ML-r2SCAN meta-GGA predicts that K3ScGe2O7 [P63/mmc] (at 300 K) has a lattice thermal conductivity κl in the c direction of 1.8 W m⁻¹ K⁻¹.
ML-r2SCAN meta-GGA predicts that LiPdBF6 [P-31c] (at 300 K) has a lattice thermal conductivity κl in the c direction of 4 W m⁻¹ K⁻¹.
ML-r2SCAN+rVV10 predicts that Co2In6Se3S8 [P-1] (at a temperature of 300 K) has a lattice thermal conductivity κl in the c direction of 2.6 W m⁻¹ K⁻¹.
ML-r2SCAN meta-GGA predicts that BeHgSe2 [Cm] (at a temperature of 300 K) has a lattice thermal conductivity κl in the c direction of 1.1 W m⁻¹ K⁻¹.
ML-r2SCAN+rVV10 gives Sr10Te3Se5O2 [P-1] (at 300 K) a lattice thermal conductivity κl in the c direction of 1.8 W m⁻¹ K⁻¹.
ML-r2SCAN meta-GGA predicts that Bi2Te4O11 [C2/c] (at a temperature of 300 K) has a lattice thermal conductivity κl in the c direction of 1.1 W m⁻¹ K⁻¹.
ML-r2SCAN+U predicts that perovskite yttrium scandate (at a temperature of 300 K) has a lattice thermal conductivity κl in the c direction of 4 W m⁻¹ K⁻¹.
ML-r2SCAN meta-GGA gives GaBiO3 [C2/c] (at a temperature of 300 K) a lattice thermal conductivity κl in the c direction of 2.3 W m⁻¹ K⁻¹.
ML-r2SCAN meta-GGA gives Sr5AlSN5 [Cmce] (at 300 K) a lattice thermal conductivity κl in the c direction of 2.5 W m⁻¹ K⁻¹.
ML-r2SCAN meta-GGA predicts that Y4MgSi3O13 [P63] (at a temperature of 300 K) has a lattice thermal conductivity κl in the c direction of 1.8 W m⁻¹ K⁻¹.
ML-r2SCAN+U predicts that Au2S3O12 [R-3] (at a temperature of 300 K) has a lattice thermal conductivity κl in the c direction of 1.3 W m⁻¹ K⁻¹.
ML-r2SCAN meta-GGA predicts that NdTaO4 [C2/c] (at 300 K) has a lattice thermal conductivity κl in the c direction of 5 W m⁻¹ K⁻¹.